formula & method & result \\
\hline
ZnS (110) [F$\bar{4}$3m]/La$_2$O$_2$Se (01$\bar{1}$1) [P$\bar{3}$m1] heterojunction & ML-r2SCAN+rVV10 with HSE06 band edges & hole barrier from ZnS into La$_2$O$_2$Se -0.46 eV \\
SiGe (110) [F$\bar{4}$3m]/SrH$_2$ (100) [Pnma] heterojunction & ML-r2SCAN+rVV10 with HSE06 band edges & hole barrier from SiGe into SrH$_2$ 2.44 eV \\
F-43m ZnS(110) on P-43n Ag3PO4(110) & ML-r2SCAN+rVV10 with HSE06 band edges & hole barrier from ZnS into Ag$_3$PO$_4$ 0.15 eV \\
Fm-3m KBr(100) on I4/mmm Ca4P2O(001) & ML-r2SCAN+rVV10 with HSE06 band edges & hole barrier from KBr into Ca$_4$P$_2$O -3.14 eV \\